YbCd6In6Te12Se4 (space group R3, No. 146) was studied in ML-r²SCAN+rVV10, where its G equals 13 GPa.